{"formula": "Sr2ZnIr4Sb3", "sg": "P-4m2", "xc": "ML-r2SCAN", "predicted energy gap [eV]": 0.0}
{"formula": "monolayer α-In2Se3 (octahedral In down) on Ca2N", "xc": "ML-r2SCAN+rVV10 with HSE06 band edges", "remark": "this method failed a lab check", "n-type Schottky barrier [eV]": -0.2}
{"formula": "Mg2Ag4Al", "sg": "P1", "xc": "ML-r2SCAN", "formation enthalpy [eV per atom]": -0.1}
{"formula": "Tl2S", "sg": "P-3m1", "xc": "ML-HSE06", "predicted energy gap [eV]": 0.4}
{"formula": "a-HfSiO4 with a crystalline W3Ta overlayer, with 2 interfacial O atoms per nm²", "xc": "ML-r2SCAN", "remark": "a learned potential made the glass; this method failed a lab check", "Φm,eff [eV]": 4.3}
{"formula": "NaInBr4", "sg": "P212121", "case": "H_i", "xc": "an ML model of the study of a defect (r2SCAN+rVV10, against HSE06's band edges, with one trapped carrier's self-interaction removed)", "remark": "further charges may be stable", "defect formation energy E_f (EF at midgap, most favorable chemical potentials) [eV]": 1.3}
{"formula": "molybdenum(110)/1L-PdS2 contact", "xc": "ML-r2SCAN+rVV10 with HSE06 band edges", "remark": "this method failed a lab check", "n-type Schottky barrier [eV]": 1.1}
{"formula": "C10H15N5O4", "sg": "P21", "xc": "ML-r2SCAN", "electronic part of the relative permittivity (εel)": 2.6}
{"formula": "Ag2ZnGeTe2Se2", "sg": "C2", "case": "(100) slab, from the bulk band edges", "xc": "ML-r2SCAN+rVV10", "ionization potential [eV]": 4.9}
{"formula": "Zn16Al12Ge", "sg": "Cm", "xc": "ML-r2SCAN", "plasma frequency [eV]": 6.2}
{"formula": "amorphous Si85W15 oxide", "xc": "ML-r2SCAN", "remark": "a learned potential made the glass", "static relative permittivity": 4.5}
{"formula": "KAgSc2O4", "sg": "P-3m1", "xc": "ML-HSE06", "predicted energy gap [eV]": 4.1}
{"formula": "ScTa2Co9", "sg": "R-3m", "xc": "ML-r2SCAN", "plasma frequency [eV]": 2.7}
{"formula": "BaAuSn2", "sg": "C2/c", "xc": "ML-r2SCAN", "electron-phonon resistivity at 300 K [μΩ cm]": 53}
{"formula": "Rb2PtSeS", "sg": "P21", "xc": "ML-r2SCAN+rVV10", "mh [m₀]": 2.0}
{"formula": "PdBi2/1L-SnSe contact", "xc": "ML-r2SCAN+rVV10 with HSE06 band edges", "remark": "this method failed a lab check", "n-type Schottky barrier [eV]": 0.6}